Task: estimate the ML-r²SCAN result for CaSn8 (space group R-3m).
Answer: enthalpy of formation -0.11 eV/atom

Task: estimate the ML-r²SCAN result for Mg2IrGa (space group P63/mmc).
Answer: enthalpy of formation -0.47 eV/atom

Q: What does ML-r²SCAN give for TiRhPtAl (space group I-4m2)?
A: The enthalpy of formation is -1.07 eV/atom.

Q: What does ML-HSE06+D3 give for DyHCl2 (space group P63/mmc)?
A: The enthalpy of formation is -2.07 eV/atom.